* β-Al1.5In0.25Ga0.25O3/β-Al0.75In0.25GaO3 on β-Al0.5Ga1.5O3(001): an ML model of a dielectric-dependent hybrid + SOC (remark: this method failed a lab check) VBM of β-Al1.5In0.25Ga0.25O3 relative to β-Al0.75In0.25GaO3 -0.26 eV
* Bi3Cu (Cm): ML-rev-vdW-DF2 predicted band gap 0.00 eV
* amorphous Si60B40 at 1.848 g/cm³: ML-r2SCAN+rVV10 (remark: a learned potential made the glass) energy of formation 0.41 eV per atom
* interface of Ca0.5Pb0.5HfO3 with KTa0.5Sb0.5O3 on PbTiO3(001): an ML model of a dielectric-dependent hybrid + SOC (remark: this method failed a lab check) VBM of Ca0.5Pb0.5HfO3 relative to KTa0.5Sb0.5O3 1.60 eV
* ZrMnAs2 (P4/nmm): ML-DFT-r2SCAN plasma energy ħω_p 3.74 eV
* Al4Ag6Sr (P-6m2): ML-DFT-r2SCAN plasma energy ħω_p 5.56 eV
* β-In0.25Ga1.75O3/β-AlIn0.25Ga0.75O3 on β-Ga2O3(010): an ML model of a dielectric-dependent hybrid + SOC (remark: this method failed a lab check) CBM of β-AlIn0.25Ga0.75O3 relative to β-In0.25Ga1.75O3 0.86 eV
* K3LaAs2O8 (P21): ML-HSE06+D3 predicted band gap 6.08 eV
* amorphous tungsten-tellurium-sulfur (22 at.% W, 66 at.% Te and 12 at.% S): ML-DFT-r2SCAN (remark: a learned potential made the glass) static dielectric constant 20.9
* a-Sc16.3Al11.4Si10.2O62: ML-DFT-HSE06 (remark: a learned potential made the glass) predicted band gap including tail states 5.46 eV
* Nb2Mg2O7 (P21/c): ML-r2SCAN+U and HSE06 high-frequency dielectric constant ε∞ 3.82
* amorphous antimony-tellurium-selenium-sulfur (13 at.% Sb, 49 at.% Te, 13 at.% Se and 25 at.% S): ML-r2SCAN+rVV10 (remark: a learned potential made the glass) Young's modulus 18.4 GPa
* CuBe4AlO6 (P63/mmc), Be and Al on each other's sites, charge: 0: ML-DFT-r2SCAN formation energy of a close antisite pair 1.54 eV
* Al2Ga4Se9 (P3m1), at 300 K: ML-DFT-r2SCAN isotopically pure lattice thermal conductivity 4.4 W/mK
* Nb5Si3 on InP(110): ML-DFT-r2SCAN areal energy density of the interface 0.96 J m-2
* Cu2NaAsS4 (I-42m), copper on the sodium site: ML-DD-RSH-CAM (remark: further charges may be stable) (0/-1) defect level above the top of the valence band 2.11 eV